This document contains no calculations or measurements, only machine-learned estimates of what each named method would give. Some random noise has been added.

Turning to the Ru(0001)/MoO2(010) boundary decorated with 8.7e14 F atoms per square centimetre (remark: this method has passed no lab check, and failed one on pairs that react), the estimated r²SCAN+rVV10 relaxed work of separation (cost per unit area of detaching the film, with the impurity on the more favourable face) amounts to 2.5 J m⁻².
This section concerns the VSi2 (CrSi2 type)/Si(110) heterointerface hosting Sn on the Si sublattice (remark: an idealized interface), whose interfacial segregation energy (energy at the preferred interface site, taking the semiconductor interior as zero) in estimated r2SCAN meta-GGA is about -0.85 eV.
The short answer is that the estimated r2SCAN meta-GGA interface segregation energy for NiGe (MnP type) on Si(110) with an extra Mn atom between lattice sites at the interface (remark: an idealized interface) is -1.93 eV.
The short answer is that the estimated r2SCAN meta-GGA dopant segregation energy (positive if the dopant prefers the semiconductor interior to every interface site) for one Pt atom in an interstitial position sitting between the WGe2 film and the Si(001) surface (remark: an idealized interface) is -2.1 eV.
In the estimated HSE06 hybrid DFT description of a cobalt–oxygen defect pair (Co$_{i}$–O$_{Ge}$) in Ge (germanium), the E$_b$ (energy cost of separating the pair) for neutral defects is 1.9 eV.
The estimated HSE06 hybrid DFT result for the binding energy (cost of moving the two defects far apart, all species neutral) of a single S vacancy as a nearest neighbour of an adsorbed Zr atom in ML MoS2 is 2.8 eV.
The short answer is that the estimated r2SCAN meta-GGA work of separation (relaxed separated slabs minus the joined interface, per unit area, with the impurity on its preferred side) for the Ir(111)/CeO2(111) interface after the addition of 5.6 Cl atoms per square nanometre (remark: not checked against measurements) is 0.13 J m⁻².
The estimated HSE06 hybrid DFT value of the E_b for neutral defects (isolated defects minus complex) for P on In's site next to Se on As's site in CuAu-I ordered InGaAs2 (P-4m2, an ordered alloy) is 0.7 eV.
